Surrogate-model predictions

[ML-predicted r2SCAN+rVV10] Ti6O(0001) (P-31c) on Ag2SeO4(001) (Fddd) (remark: this method failed a lab check: work of separation): work of separation = 6.6 J/m²
[ML-predicted r2SCAN+rVV10] P-62m Pt2Ge(10-10) on Cmcm BaPd(010): work of separation = 1.91 J/m²
[ML-predicted r2SCAN+rVV10] MgTe2(100) (Pa-3) on CdUO4(010) (Cmmm): work of separation = 0.52 J/m²
[ML-predicted r2SCAN+rVV10] RuIn3(001) (P4_2/mnm) on IrAs3(110) (Im-3): work of separation = 2.04 J/m²
[ML-predicted r2SCAN+rVV10] B13C2(0001) (R-3m) on PdHg(110) (P4/mmm): work of separation = 2.37 J/m²
[ML-predicted r2SCAN+rVV10] CoGe(110) (C2/m) on Cd(10-11) (P6_3/mmc): work of separation = 2.25 J/m²
[ML-predicted r2SCAN+rVV10] Re(10-10) (P6_3/mmc) on Ag2BaSnSe4(001) (I222) (remark: this method failed a lab check: work of separation): work of separation = 2.15 J/m²
[ML-predicted r2SCAN+rVV10] Ag2F(01-11) (P-3m1) on Ta2AlC(0001) (P6_3/mmc): work of separation = 3.19 J/m²